At the ML-r2SCAN+rVV10 level, GST124 (0001) deposited on yttrium scandate (110) (remark: this method failed a lab check) shows a separation work of 0.39 J/m².